{"compound": "Ba₀.₅Ca₀.₅ZrO₃/La₀.₅Y₀.₅LuO₃ heterojunction on LaScO₃(001)", "method": "an ML model of a dielectric-dependent hybrid + spin-orbit coupling", "remark": "this method failed a lab check", "valence-band offset (Ba₀.₅Ca₀.₅ZrO₃ minus La₀.₅Y₀.₅LuO₃) [eV]": -1.05}
{"compound": "hexagonal Zr₃In₄Se(0001) surface", "space_group": "#187", "method": "ML-r2SCAN", "vacuum work function [eV]": 4.28}
{"compound": "tetragonal GaSF(101) surface", "space_group": "#131", "method": "ML-PBEsol", "E_vac − E_VBM [eV]": 7.16}
{"compound": "cubic Ta₃Ga₄Re₂Ge", "space_group": "#225", "method": "ML-r2SCAN", "incompressibility [GPa]": 200}
{"compound": "MnCu₃ on amorphous HfO₂", "method": "ML-r2SCAN", "remark": "a learned potential made the glass", "W_sep (unrelaxed) [J m⁻²]": 1.28}
{"compound": "orthorhombic Rh₄Pd₅(011) surface", "space_group": "#71", "method": "ML-r²SCAN+rVV10", "surface energy γ [J m⁻²]": 2.34}
{"compound": "tetragonal Ca₂Ge₇O₁₆(110) surface", "space_group": "#117", "system": "from the bulk band edges", "method": "ML-HSE06", "E_vac − E_VBM [eV]": 9.02}
{"compound": "monoclinic Er₂Al₃N₅(11-3) surface", "space_group": "#10", "system": "from the bulk band edges", "method": "ML-r2SCAN", "remark": "4f levels left out", "E_vac − E_VBM [eV]": 3.95}
{"compound": "monolayer SnS2 on Cu3Au(111)", "method": "ML-r²SCAN+rVV10 with HSE06 band edges", "remark": "this method failed a lab check", "electron barrier height [eV]": 0.18}
{"compound": "ZrTeO4", "space_group": "P2/c", "method": "ML-r²SCAN+rVV10, without spin-orbit coupling, averaged at 300 K, over all directions", "avg. mh* [m_e]": 1.30}
{"compound": "Zn₀.₀₆₂₅Cd₀.₉₃₇₅Te/CdTe heterojunction on CdTe(001)", "method": "ML-HSE06 + spin-orbit coupling", "remark": "this method failed a lab check", "conduction-band offset (CdTe minus Zn₀.₀₆₂₅Cd₀.₉₃₇₅Te) [eV]": -0.01}
{"compound": "hexagonal BaPdZn", "space_group": "#194", "method": "ML-r2SCAN", "incompressibility [GPa]": 46.6}
{"compound": "ZrMn6Al6", "space_group": "Imm2", "system": "(100) surface", "method": "ML-r2SCAN", "surface energy γ [J m⁻²]": 1.73}
{"compound": "monoclinic Be₂Ge₂As₃P", "space_group": "#5", "system": "point defect C_P", "method": "an ML model of the study of a defect (r²SCAN, against HSE06's band edges)", "remark": "further charges may be stable", "defect formation energy for a midgap Fermi level, minimized over the allowed atomic chemical potentials [eV]": 1.72}
{"compound": "TiGe₂(111)/BaSrTi₂O₆(110) [perovskite (100)]", "method": "ML-r²SCAN+rVV10", "remark": "this method failed a lab check", "ideal work of separation (W_sep) [J m⁻²]": 0.85}
{"compound": "rhombohedral LiRhO₂", "space_group": "#166", "system": "point defect Li_Rh, growth conditions giving the lowest defect formation energy", "method": "ML-r²SCAN with HSE06 band edges", "remark": "further charges may be stable", "E_form (EF at midgap) [eV]": 0.02}
{"compound": "W3Ga", "space_group": "P4/mmm", "method": "ML-r2SCAN", "bulk resistivity at room temperature [uOhm cm]": 18.8}
{"compound": "monoclinic Ba₂P₂O₇ (barium pyrophosphate)", "space_group": "#12", "method": "ML-r2SCAN", "electron band mass [m_e]": 0.53}
{"compound": "Li4Ag2Bi2I9Cl3", "space_group": "Pmc21", "method": "ML-r²SCAN+rVV10", "effective hole mass [m_e]": 1.15}
{"compound": "non-crystalline Fe₀.₄₅Ti₀.₁₉P₀.₃₆", "method": "ML-r2SCAN", "remark": "a learned potential made the glass; the modulus is about 15% above a fully relaxed glass's", "modulus of elasticity in tension [GPa]": 157}
{"compound": "orthorhombic Sr₂YMn₂GaO₇", "space_group": "#46", "method": "ML-HSE06", "predicted Eg [eV]": 2.25}
{"compound": "orthorhombic Ag₂CdGeS₄", "space_group": "#33", "system": "point defect Cr_Ge", "method": "an ML model of the study of a defect (r²SCAN, against HSE06's band edges)", "remark": "further charges may be stable", "defect formation energy for a midgap Fermi level, minimized over the allowed atomic chemical potentials [eV]": 1.03}
{"compound": "glassy Ga₀.₀₉As₀.₅₇Te₀.₁Se₀.₂₄", "method": "ML-HSE06", "remark": "a learned potential made the glass", "predicted band gap excluding tail states [eV]": 1.70}
{"compound": "CaHAsO4·H2O", "space_group": "Pbcn", "method": "ML-r²SCAN+rVV10", "electron band mass [m_e]": 0.54}
{"compound": "Sr3Ti on amorphous SiO2", "method": "ML-r2SCAN", "remark": "a learned potential made the glass", "W_sep (unrelaxed) [J m⁻²]": 3.14}
{"compound": "Al2ZnIn2Te5Se2", "space_group": "C2/m", "system": "at 300 K", "method": "ML-r2SCAN", "isotopically pure κph [W/mK]": 2.30}
{"compound": "monoclinic SrPd(PO₄)₂", "space_group": "#15", "method": "ML-r2SCAN", "modulus of elasticity in shear [GPa]": 45.5}
{"compound": "rhombohedral Rb₂NaY₃F₁₂", "space_group": "#166", "method": "ML-HSE06", "predicted Eg [eV]": 8.90}
{"compound": "β-Al₀.₇₅In₀.₅Ga₀.₇₅O₃/β-In₀.₅Ga₁.₅O₃ heterojunction on β-Al₀.₇₅In₀.₂₅GaO₃(001)", "method": "an ML model of a dielectric-dependent hybrid + spin-orbit coupling", "remark": "this method failed a lab check", "conduction-band offset (β-In₀.₅Ga₁.₅O₃ minus β-Al₀.₇₅In₀.₅Ga₀.₇₅O₃) [eV]": -0.37}
{"compound": "Nb5Si3 on InGaAs2(110)", "method": "ML-r2SCAN", "interface energy [J m⁻²]": 1.18}
{"compound": "rhombohedral CaCdS₂", "space_group": "#148", "method": "ML-r²SCANh", "εs": 15.1}
{"compound": "Co(0001) on top of LaGaO₃(120)", "method": "ML-r²SCAN+rVV10 with HSE06 band edges", "electron barrier height [eV]": 2.36}